Machine-learning estimates:

We ran ML-DFT-r2SCAN on SiO₂/HfO₂ (amorphous, oxide dipole layer with Ta/Sr = 50/50) (remark: a learned potential made the glass; this method failed a lab check; the HfO2 is largely crystalline) and found that its threshold shift is -0.66 V.
We ran ML-DFT-r2SCAN on amorphous SiO2/HfO2 with an oxide layer of 50% Ce and 50% Dy (remark: a learned potential made the glass; this method failed a lab check; the HfO2 is largely crystalline) and found that its threshold shift is -0.44 V.
We ran ML-DFT-r2SCAN on SiO₂/HfO₂ (amorphous, oxide dipole layer with Pr/Ce = 75/25) (remark: a learned potential made the glass; this method failed a lab check; the HfO2 is largely crystalline) and found that its threshold shift is -0.56 V.
When SiO₂/HfO₂ (amorphous, oxide dipole layer with Dy/Hg = 75/25) is calculated with ML-DFT-r2SCAN (remark: a learned potential made the glass; this method failed a lab check; the HfO2 is largely crystalline), the threshold shift is -0.66 V.
When SiO₂/HfO₂ (amorphous, oxide dipole layer with La/Pm = 75/25) is calculated with ML-DFT-r2SCAN (remark: a learned potential made the glass; this method failed a lab check; the HfO2 is largely crystalline), the threshold shift is -0.63 V.
When SiO₂/HfO₂ (amorphous, oxide dipole layer with Sn/Ge = 75/25) is calculated with ML-DFT-r2SCAN (remark: a learned potential made the glass; this method failed a lab check; the HfO2 is largely crystalline), the threshold shift is -0.04 V.
We ran ML-DFT-r2SCAN on SiO₂/HfO₂ (amorphous, oxide dipole layer with Ba/Rb = 50/50) (remark: a learned potential made the glass; this method failed a lab check; the HfO2 is largely crystalline) and found that its threshold shift is -1.80 V.
When SiO₂/HfO₂ (amorphous, oxide dipole layer with Ga/Li = 75/25) is calculated with ML-DFT-r2SCAN (remark: a learned potential made the glass; this method failed a lab check; the HfO2 is largely crystalline), the threshold shift is -0.30 V.
When SiO₂/HfO₂ (amorphous, oxide dipole layer with V/Ag = 75/25) is calculated with ML-DFT-r2SCAN (remark: a learned potential made the glass; this method failed a lab check; the HfO2 is largely crystalline), the threshold shift is -0.43 V.
When amorphous SiO2/HfO2 with an oxide layer of 50% La and 50% Ba is calculated with ML-DFT-r2SCAN (remark: a learned potential made the glass; this method failed a lab check; the HfO2 is largely crystalline), the threshold shift is -1.07 V.
When amorphous SiO2/HfO2 with an oxide layer of 50% Nb and 50% Ra is calculated with ML-DFT-r2SCAN (remark: a learned potential made the glass; this method failed a lab check; the HfO2 is largely crystalline), the threshold shift is -0.77 V.
When amorphous SiO2/HfO2 with an oxide layer of Rb, at 10.9×10¹⁴ cations/cm² is calculated with ML-DFT-r2SCAN (remark: a learned potential made the glass; this method failed a lab check; the HfO2 is largely crystalline), the threshold shift is -2.19 V.
When amorphous SiO2/HfO2 with an oxide layer of 50% W and 50% Nb is calculated with ML-DFT-r2SCAN (remark: a learned potential made the glass; this method failed a lab check; the HfO2 is largely crystalline), the threshold shift is -0.21 V.
We ran ML-DFT-r2SCAN on amorphous SiO₂/HfO₂ with a dipole layer of Pm oxide (remark: a learned potential made the glass; this method failed a lab check; the HfO2 is largely crystalline) and found that its threshold shift is -0.55 V.
When SiO₂/HfO₂ (amorphous, oxide dipole layer with Gd/Zr = 50/50) is calculated with ML-DFT-r2SCAN (remark: a learned potential made the glass; this method failed a lab check; the HfO2 is largely crystalline), the threshold shift is -0.26 V.
We ran ML-DFT-r2SCAN on an amorphous SiO₂/HfO₂ stack with a layer of protactinium oxide at a cation areal density of 3.6×10¹⁴ cm⁻² (remark: a learned potential made the glass; this method failed a lab check; the HfO2 is largely crystalline) and found that its threshold shift is -0.21 V.
We ran ML-DFT-r2SCAN on SiO₂/HfO₂ (amorphous, oxide dipole layer with Ac/In = 75/25) (remark: a learned potential made the glass; this method failed a lab check; the HfO2 is largely crystalline) and found that its threshold shift is -0.55 V.
When an amorphous SiO₂/HfO₂ stack with a layer of gadolinium oxide at a cation areal density of 3.6×10¹⁴ cm⁻² is calculated with ML-DFT-r2SCAN (remark: a learned potential made the glass; this method failed a lab check; the HfO2 is largely crystalline), the threshold shift is -0.45 V.
We ran ML-DFT-r2SCAN on an amorphous SiO₂/HfO₂ stack with a layer of thallium oxide at a cation areal density of 10.9×10¹⁴ cm⁻² (remark: a learned potential made the glass; this method failed a lab check; the HfO2 is largely crystalline) and found that its threshold shift is -1.16 V.
We ran ML-DFT-r2SCAN on SiO₂/HfO₂ (amorphous, oxide dipole layer with Ag/Sr = 50/50) (remark: a learned potential made the glass; this method failed a lab check; the HfO2 is largely crystalline) and found that its threshold shift is -1.17 V.
When amorphous SiO2/HfO2 with an oxide layer of 75% Al and 25% V is calculated with ML-DFT-r2SCAN (remark: a learned potential made the glass; this method failed a lab check; the HfO2 is largely crystalline), the threshold shift is 0.12 V.
We ran ML-DFT-r2SCAN on SiO₂/HfO₂ (amorphous, oxide dipole layer with Mo/Ce = 75/25) (remark: a learned potential made the glass; this method failed a lab check; the HfO2 is largely crystalline) and found that its threshold shift is -0.40 V.
We ran ML-DFT-r2SCAN on SiO₂/HfO₂ (amorphous, oxide dipole layer with Ba/Li = 50/50) (remark: a learned potential made the glass; this method failed a lab check; the HfO2 is largely crystalline) and found that its threshold shift is -1.20 V.
When SiO₂/HfO₂ (amorphous, oxide dipole layer with Pb/Zr = 75/25) is calculated with ML-DFT-r2SCAN (remark: a learned potential made the glass; this method failed a lab check; the HfO2 is largely crystalline), the threshold shift is -0.73 V.